Approximate values from a learned model (not calculations)

ML-r²SCAN with HSE06 band edges gives a Cd-on-Ge antisite (Cd(Ge)) in BeCdGe2P4 in I-4 (remark: further charges may be stable) an ε(0/+) − E_v of 0.13 eV.
ML-hybrid DFT (HSE06) predicts that Pr on Pd's site in PdSeO3 in C2/m (remark: further charges may be stable; 4f levels left out) has an ε(0/+) − E_v of 1.56 eV.
ML-hybrid DFT (HSE06) gives a S-on-Zn antisite (S(Zn)) in ZnS in P63mc (remark: further charges may be stable) an ε(0/+) − E_v of 0.67 eV.
ML-r²SCAN with HSE06 band edges gives an Al substitutional on Ba (Al(Ba)) in BaZn3S4 in I-42m (remark: further charges may be stable) an ε(0/+) − E_v of 2.14 eV.
ML-hybrid DFT (HSE06) predicts that Cl on Se's site in AgBi2Se3Cl in P21/m (remark: further charges may be stable) has an ε(0/+) − E_v of 1.08 eV.
ML-hybrid DFT (HSE06) gives a missing O atom (v(O)) in ZrO2 in P21/c (remark: further charges may be stable) an ε(0/+) − E_v of 4.19 eV.
ML-hybrid DFT (HSE06) predicts that F on Sr's site in Cs2Sr3Ti4O11F2 in I4/mmm (remark: further charges may be stable) has an ε(0/+) − E_v of 0.79 eV.
ML-hybrid DFT (HSE06) gives Si on Ga's site in Ga8SbAs7 in F-43m (remark: further charges may be stable) an ε(0/+) − E_v of 0.93 eV.